Output of a DFT surrogate.

[ML-r2SCAN+rVV10] amorphous tin-selenium-sulfur (26 at.% Sn, 33 at.% Se and 41 at.% S) (remark: a learned potential made the glass): gravimetric density = 4.03 g/cm³
[ML-r2SCAN+rVV10] a-W9.6Zr8.2Ta6.2Nb4.3O71.6 (remark: a learned potential made the glass): gravimetric density = 5.70 g/cm³
[ML-r2SCAN+rVV10] amorphous germanium-antimony-tellurium (5 at.% Ge, 4 at.% Sb and 91 at.% Te) (remark: a learned potential made the glass): gravimetric density = 5.72 g/cm³
[ML-r2SCAN+rVV10] amorphous S15Bi2Se83 (remark: a learned potential made the glass): gravimetric density = 3.96 g/cm³
[ML-r2SCAN+rVV10] amorphous Ge61Fe25Si14 oxide (remark: a learned potential made the glass): gravimetric density = 3.67 g/cm³
[ML-r2SCAN+rVV10] amorphous As12Se88 (remark: a learned potential made the glass): gravimetric density = 4.24 g/cm³
[ML-r2SCAN+rVV10] amorphous tantalum-silicon-selenium (10 at.% Ta, 26 at.% Si and 64 at.% Se) (remark: a learned potential made the glass): gravimetric density = 4.04 g/cm³
[ML-r2SCAN+rVV10] amorphous As49P38K13 oxide (remark: a learned potential made the glass): gravimetric density = 3.33 g/cm³
[ML-r2SCAN+rVV10] a-Bi16.2Nb14.1Zr3.4O66.3 (remark: a learned potential made the glass): gravimetric density = 6.60 g/cm³
[ML-r2SCAN+rVV10] a-Ta22Ti7.7O70.3 (remark: a learned potential made the glass): gravimetric density = 6.80 g/cm³
[ML-r2SCAN] iron-nickel-hafnium amorphous alloy (66 at.% Fe, 26 at.% Ni and 8 at.% Hf) (remark: a learned potential made the glass): gravimetric density = 8.90 g/cm³
[ML-r2SCAN+rVV10] a-Si29.9Al7.8Ca1.2O38.6N22.6 (remark: a learned potential made the glass): gravimetric density = 2.74 g/cm³
[ML-r2SCAN+rVV10] amorphous germanium-antimony-tellurium-sulfur (13 at.% Ge, 29 at.% Sb, 41 at.% Te and 17 at.% S) (remark: a learned potential made the glass): gravimetric density = 5.28 g/cm³
[ML-r2SCAN] amorphous Co61Ti15B11W13 (remark: a learned potential made the glass): gravimetric density = 9.78 g/cm³
[ML-r2SCAN+rVV10] a-Si–Sr–Ge–Zr–O–N (16.1 at.% Si, 12.7 at.% Sr, 11.4 at.% Ge, 2.1 at.% Zr, 28.8 at.% O and 28.8 at.% N) (remark: a learned potential made the glass): gravimetric density = 4.05 g/cm³
[ML-r2SCAN+rVV10] amorphous Au64Ge36 oxynitride with 10% N (remark: a learned potential made the glass): gravimetric density = 7.21 g/cm³